Estimates, from a fitted model

Each compound, then its ML-estimated highest zone-center phonon frequency [cm-1]
AlSnTe3 (R-3) = 352
Sn0.8Si0.2GeS3 = 530
YbCe2Sb24Ir8 = 222
SrMgSi4SnO12 = 1111
Cs2CoMnO6 = 842
RbNa3(IrS3)2 = 355
TbCuGe = 228
Zr2Nb2C3 (C2/m) = 672